{"compound": "rhombohedral SrLaSbTe", "space_group": "R3m", "system": "Y(Sr) center", "method": "ML-HSE06", "remark": "further charges may be stable", "(+/0) donor level above the valence band [eV]": 0.89}
{"compound": "monoclinic BaSnSeS", "space_group": "P2₁/c", "system": "Baᵢ center", "method": "ML-HSE06", "remark": "further charges may be stable", "(+/0) donor level above the valence band [eV]": 1.56}
{"compound": "orthorhombic ordered Mg₀.₈₇₅Zn₀.₁₂₅CuAs", "space_group": "Cmmm", "system": "Mgᵢ center", "method": "ML-HSE06", "remark": "further charges may be stable", "(+/0) donor level above the valence band [eV]": 0.30}
{"compound": "trigonal RbAgGeF₆", "space_group": "P312", "system": "Fᵢ center", "method": "ML-HSE06", "remark": "further charges may be stable", "(+/0) donor level above the valence band [eV]": 0.57}